Compound, Symmetry, Theory, Electron effective mass [m_e]
zinc metasilicate (ZnSiO₃), R3̄m, "ML-HSE06 with spin-orbit coupling where it matters, over all directions", 0.4
C₃H₃HfMnO₆, P2₁3, ML-r²SCAN+U+rVV10, 17
YScTeO6, P-31c, ML-DFT (r2SCAN), 1.0
RbMnP, P4/nmm, ML-DFT (r2SCAN), 1.0
Ba2TeO, I-42d, ML-DFT (r2SCAN), 0.5
BeLa₄Cu₅O₁₂, P4/m, ML-DFT (r2SCAN), 1.4
CaPdAs₂O₇, Imma, ML-DFT (r2SCAN), 1.4
Mg2ScTaO6, R3, ML-DFT (r2SCAN), 3
Ca₂(CN₂)I₂, C2/m, ML-r²SCAN+rVV10, 0.8
Ba₆Al₃CrMo₂O₁₈, P1, ML-r²SCAN+U, 5
Ac2AlGaO6, C2/m, ML-r²SCAN+U, 0.4
RbAcSiSe₄, P2₁/m, ML-r²SCAN+rVV10, 0.9